Estimates for ideal, clean interfaces

YB4(001) (P4/mbm)/YNi2(100) (Fd-3m) interface
functional: ML-r²SCAN+rVV10
separation work: 4.7 J/m2

P6/mmm TaB2(0001) on Fm-3m Co(111)
functional: ML-r²SCAN+rVV10
separation work: 5.6 J/m2

TaB2(0001) (P6/mmm)/Ir(100) (Fm-3m) interface
functional: ML-r²SCAN+rVV10
separation work: 7.3 J/m2

MgCO3(10−14) with a La(111) overlayer
functional: ML-r²SCAN+rVV10
remark: this method failed a lab check: a work of adhesion's change between two substrates
ideal work of separation (W_sep): 0.6 J/m2

RuO2(101) (P42/mnm)/B6O(0001) (R-3m) interface
functional: ML-r²SCAN+rVV10
remark: this method failed a lab check: work of separation
separation work: 4.5 J/m2

YB2(10-11) (P6/mmm)/Mn2Au(110) (I4/mmm) interface
functional: ML-r²SCAN+rVV10
separation work: 2.4 J/m2

MgF2(110) (P42/mnm)/ZnCl2(010) (Pna21) interface
functional: ML-r²SCAN+rVV10
separation work: 0.6 J/m2

VB(101) with a La(001) overlayer
functional: ML-r²SCAN+rVV10
remark: this method has passed no lab check, and failed one on pairs that react
ideal work of separation (W_sep): 2.8 J/m2

NbN(10-10) (P-6m2)/Bi3Se4(0001) (R-3m) interface
functional: ML-r²SCAN+rVV10
separation work: 0.3 J/m2

La2Pd2O5(100) (P42/m)/TlBr(110) (Pm-3m) interface
functional: ML-r²SCAN+rVV10
separation work: 0.8 J/m2

P63/mmc Be(0001) on Pm-3m CsHgF3(110)
functional: ML-r²SCAN+rVV10
remark: this method failed a lab check: work of separation
separation work: 1.8 J/m2

TaN(100) (Fm-3m)/MoGe2(100) (Pnma) interface
functional: ML-r²SCAN+rVV10
separation work: 2.2 J/m2

VP(10-10) (P63/mmc)/Ca4P2O(001) (I4/mmm) interface
functional: ML-r²SCAN+rVV10
remark: this method failed a lab check: work of separation
separation work: 0.8 J/m2

BaCO3(001) (Pnma)/GaN(111)B (F-43m) interface
functional: ML-r²SCAN+rVV10
separation work: 1.2 J/m2

HfTe2(0001) (P-3m1)/LaRh(010) (Cmcm) interface
functional: ML-r²SCAN+rVV10
separation work: 1 J/m2

Sr-ended SrMoO3(001) with a Bi(0001) overlayer
functional: ML-r²SCAN+rVV10
remark: this method has passed no lab check, and failed one on pairs that react
ideal work of separation (W_sep): 0.7 J/m2

Fddd TiGe2(001) on Fm-3m Ni(100)
functional: ML-r²SCAN+rVV10
separation work: 4.4 J/m2

Fddd TiSi2(001) on P6/mmm YCo5(11-21)
functional: ML-r²SCAN+rVV10
separation work: 4 J/m2

Zn2SnO4(100) (Imma) [spinel (110)]/ScNiBi(110) (F-43m) interface
functional: ML-r²SCAN+rVV10
separation work: 2.2 J/m2

InTe(100) (Fm-3m)/InGaAs2(100) (P-4m2) [zincblende (110)] interface
functional: ML-r²SCAN+rVV10
remark: this method failed a lab check: work of separation
separation work: 0.6 J/m2

Mg-ended MgB2(0001) with a Cd(0001) overlayer
functional: ML-r²SCAN+rVV10
remark: this method has passed no lab check, and failed one on pairs that react
ideal work of separation (W_sep): 1.5 J/m2

Pt3Si(11-1) (C2/m)/Mo5Si3(101) (I4/mcm) interface
functional: ML-r²SCAN+rVV10
separation work: 4 J/m2

Pt-ended PtCoO2(0001) with a Bi(0001) overlayer
functional: ML-r²SCAN+rVV10
remark: this method has passed no lab check, and failed one on pairs that react
ideal work of separation (W_sep): 2.8 J/m2

InAs(110) (F-43m)/RuSb2(010) (Pnnm) interface
functional: ML-r²SCAN+rVV10
separation work: 1.2 J/m2

RbLaS2(0001) (R-3m)/Si(111) (Fd-3m) interface
functional: ML-r²SCAN+rVV10
separation work: 0.3 J/m2

OsAl2(001) (I4/mmm)/InTaO4(010) (P2/c) interface
functional: ML-r²SCAN+rVV10
separation work: 2.3 J/m2

LaRh(010) (Cmcm)/Ba3SnO(111) (Pm-3m) interface
functional: ML-r²SCAN+rVV10
separation work: 1.1 J/m2

MgPd(110) (Pm-3m)/MoP(10-11) (P-6m2) interface
functional: ML-r²SCAN+rVV10
separation work: 2.9 J/m2

ScRh3(100) (Pm-3m)/Mo2B(001) (I4/mcm) interface
functional: ML-r²SCAN+rVV10
separation work: 6 J/m2

Ir(111) (Fm-3m)/BaSnF6(11-20) (R-3) interface
functional: ML-r²SCAN+rVV10
remark: this method failed a lab check: work of separation
separation work: 0.4 J/m2

Y3TaO7(100) (C2221)/ZnSnAs2(110) (I-42d) interface
functional: ML-r²SCAN+rVV10
separation work: 0.7 J/m2

F-43m CdS(100) on Im-3 IrP3(100)
functional: ML-r²SCAN+rVV10
separation work: 1.4 J/m2